monoclinic Cu₄Sc₃Si₂ in C2/m by ML-r²SCAN -> ε″ (interband, 0.5 eV) 52
MgCa2InC in P4/mmm by ML-r2SCAN+rVV10 -> ε″ (interband, 0.5 eV) 25.7
LuPd2B2C in I4/mmm by ML-r²SCAN -> ε″ (interband, 0.5 eV) 20.1
hexagonal PtRhCo₆ in P-6m2 by ML-r²SCAN -> ε″ (interband, 0.5 eV) 49
tetragonal InCu₂Ni₅ in I4/mmm by ML-r²SCAN -> ε″ (interband, 0.5 eV) 87
Au6Zn2Ga in C2/m by ML-r²SCAN -> ε″ (interband, 0.5 eV) 94
cubic AlTaPd₂ in P-43n by ML-r²SCAN -> ε″ (interband, 0.5 eV) 51
hexagonal Nb₄Ti₇Ba₂O₁₄ in P6₃/mmc by ML-r²SCAN -> ε″ (interband, 0.5 eV) 21.7
monoclinic MoCuSe₂ in P2₁/m by ML-r²SCAN -> ε″ (interband, 0.5 eV) 8.6
hexagonal Ga₃Al₈Ti in P6₃/mmc by ML-r²SCAN -> ε″ (interband, 0.5 eV) 154
tetragonal RhGe₄ in P4/mmm by ML-r²SCAN -> ε″ (interband, 0.5 eV) 56
orthorhombic Pd₈In₈Ca₃Ba₃ in Ima2 by ML-r²SCAN -> ε″ (interband, 0.5 eV) 84
hexagonal Bi₂CuPdRa₂ in P-6m2 by ML-r2SCAN+rVV10 -> ε″ (interband, 0.5 eV) 9.7
trigonal Cu₁₀Ta₂ZrLi₂Ge₆ in P3m1 by ML-r²SCAN -> ε″ (interband, 0.5 eV) 33.4
trigonal Pd₂Ba₃ in P321 by ML-r²SCAN -> ε″ (interband, 0.5 eV) 41.3
Sr13Ni18Sn15Pt6 in I4/mmm by ML-r²SCAN -> ε″ (interband, 0.5 eV) 59